Properties predicted by machine learning (not first-principles results):

rhombohedral S<sub>2</sub>Sb<sub>2</sub>Te (R-3m, rhombohedral), neutral Te vacancy, under tellurium-rich conditions
functional: ML-r2SCAN+rVV10
E<sub>form</sub>: 1.5 eV

MgNi4O5 (C2/m), neutral O vacancy, O-rich
functional: ML-r2SCAN
E<sub>form</sub>: 4.7 eV

tetragonal Cr<sub>14</sub>Se<sub>7</sub>Te<sub>5</sub>Y<sub>4</sub> (P4/nmm, tetragonal), neutral Se vacancy, under selenium-rich conditions
functional: ML-r2SCAN+rVV10
E<sub>form</sub>: 3.8 eV

orthorhombic MoS<sub>6</sub>W (Amm2, orthorhombic), neutral S vacancy, under sulfur-rich conditions
functional: ML-r2SCAN
E<sub>form</sub>: 1.2 eV

Cd4AlPTe4 (I-4), neutral Al vacancy, Al-rich
functional: ML-r2SCAN+rVV10
E<sub>form</sub>: 3.7 eV

SiPSe (P213), neutral Se vacancy, Se-rich
functional: ML-r2SCANh
E<sub>form</sub>: 1.8 eV

cubic O<sub>6</sub>PtRa<sub>2</sub>Y (Fm-3m, cubic), neutral O vacancy, under oxygen-rich conditions
functional: ML-r2SCAN
E<sub>form</sub>: 2.4 eV

cubic AlLi<sub>3</sub>Y<sub>4</sub> (Im-3m, cubic), neutral Li vacancy, under lithium-rich conditions
functional: ML-r2SCAN
E<sub>form</sub>: 0.7 eV

Li2SiSn3Au4 (R-3), neutral Sn vacancy, Sn-rich
functional: ML-r2SCAN
E<sub>form</sub>: 1.0 eV

Zr3SiO2 (P63/mmc), neutral O vacancy, O-rich
functional: ML-r2SCAN
E<sub>form</sub>: 5.2 eV

Cu2CdSiTe4 (I-42m), neutral Si vacancy, Si-rich
functional: ML-r2SCAN+rVV10
E<sub>form</sub>: 1.8 eV

triclinic Ba<sub>16</sub>S<sub>32</sub>Sn<sub>7</sub>Ti (P1, triclinic), neutral S vacancy, under sulfur-rich conditions
functional: ML-r2SCAN+rVV10
E<sub>form</sub>: 1.2 eV

BaSr2RuO5 (Immm), neutral O vacancy, O-rich
functional: ML-r2SCAN
E<sub>form</sub>: 4.1 eV

K3BaW4O12 (Im-3m), neutral O vacancy, O-rich
functional: ML-r2SCAN
E<sub>form</sub>: 6.4 eV

hexagonal HfNb<sub>6</sub>Sn<sub>6</sub> (P6/mmm, hexagonal), neutral Sn vacancy, under tin-rich conditions
functional: ML-r2SCAN
E<sub>form</sub>: 2.6 eV

Ag2HgIn2S5 (Cm), neutral S vacancy, S-rich
functional: ML-r2SCAN
E<sub>form</sub>: 1.2 eV

monoclinic HfN<sub>6</sub>Ti<sub>5</sub> (C2/m, monoclinic), neutral N vacancy, under nitrogen-rich conditions
functional: ML-r2SCAN
E<sub>form</sub>: 3.2 eV

fcc Cr, neutral Cr vacancy, under chromium-rich conditions
functional: ML-r2SCAN
E<sub>form</sub>: 2.7 eV

PdHfScN3 (Cmcm), neutral N vacancy, N-rich
functional: ML-r2SCAN
E<sub>form</sub>: 0.5 eV

triclinic O<sub>10</sub>Pb<sub>2</sub>UV<sub>2</sub> (P-1, triclinic), neutral vanadium vacancy, under vanadium-rich conditions
functional: ML-r2SCAN
E<sub>form</sub>: 11.7 eV

rhombohedral CeP<sub>2</sub>Pd<sub>2</sub> (R-3m, rhombohedral), neutral Ce vacancy, under cerium-rich conditions
functional: ML-r2SCAN
E<sub>form</sub>: 5.0 eV

trigonal AgTe<sub>2</sub>Y (P-3m1, trigonal), neutral Ag vacancy, under silver-rich conditions
functional: ML-r2SCAN+rVV10
E<sub>form</sub>: 0.1 eV

ErPd2P (Pnma), neutral P vacancy, P-rich
functional: ML-r2SCAN
E<sub>form</sub>: 2.7 eV

orthorhombic Au<sub>3</sub>Ba<sub>2</sub>Ir (Pmmm, orthorhombic), neutral Au vacancy, under gold-rich conditions
functional: ML-r2SCAN
E<sub>form</sub>: 1.2 eV

tetragonal BaO (P4/nmm, tetragonal), neutral O vacancy, under oxygen-rich conditions
functional: ML-r2SCAN
E<sub>form</sub>: 5.8 eV

Ta3V7Si6 (Cm), neutral V vacancy, V-rich
functional: ML-r2SCAN
E<sub>form</sub>: 2.0 eV

Sc6C2SeS3 (C2/m), neutral S vacancy, S-rich
functional: ML-r2SCAN
E<sub>form</sub>: 4.7 eV

tetragonal AsO<sub>4</sub>Y (I4<sub>1</sub>/a, tetragonal), neutral As vacancy, under arsenic-rich conditions
functional: ML-r2SCAN
E<sub>form</sub>: 10.0 eV

rhombohedral RhS<sub>8</sub>V<sub>3</sub> (R-3m, rhombohedral), neutral S vacancy, under sulfur-rich conditions
functional: ML-r2SCAN
E<sub>form</sub>: 0.9 eV

monoclinic NaSc3Ti5V6N15 (C2), neutral Va_N center, N-rich
functional: ML-r2SCAN
E<sub>form</sub>: 1.8 eV

orthorhombic NPtSc<sub>3</sub> (Pmn2<sub>1</sub>, orthorhombic), neutral N vacancy, under nitrogen-rich conditions
functional: ML-r2SCAN
E<sub>form</sub>: 4.3 eV

cubic Al<sub>2</sub>As<sub>2</sub>PSi (F-43m, cubic), neutral Al vacancy, under aluminum-rich conditions
functional: ML-r2SCAN+rVV10
E<sub>form</sub>: 2.6 eV